compound	theory	remark	hole barrier from the first layer into the second [eV]
In0.5Ga0.5As0.1875P0.375Sb0.4375/InAs0.125P0.875 on GaAs(110)	ML-HSE06 + spin-orbit coupling	this method failed a lab check	0.76
InP0.6875As0.3125–Al0.4375In0.5625As heterointerface, coherently strained to (001)-oriented InP	ML-HSE06 + spin-orbit coupling	this method failed a lab check	-0.02
Al0.75Ga0.25As0.0625Sb0.9375/InAs on In0.5Al0.5As(001)	ML-HSE06 + spin-orbit coupling	this method failed a lab check	0.38
GaSb/Al0.4375Ga0.5625Sb on GaAs0.0625Sb0.9375(001)	ML-HSE06 + spin-orbit coupling	this method failed a lab check	0.19
In0.625Ga0.375P/In0.125Ga0.875As0.8125P0.1875 on GaAs(001)	ML-HSE06 + spin-orbit coupling	this method failed a lab check	-0.37
GaSb0.8125P0.1875–MgTe0.5625Se0.4375 heterointerface, coherently strained to (001)-oriented GaAs	ML-HSE06 + spin-orbit coupling	this method failed a lab check	1.49
GaSb–In0.4375Al0.1875Ga0.375As0.4375Sb0.5625 heterointerface, coherently strained to (001)-oriented Zn0.375Cd0.625Se	ML-HSE06 + spin-orbit coupling	this method failed a lab check	0.32
In0.25Ga0.75As0.1875Sb0.8125–In0.0625Al0.625Ga0.3125As heterointerface, coherently strained to (001)-oriented InSb	ML-HSE06 + spin-orbit coupling	this method failed a lab check	0.36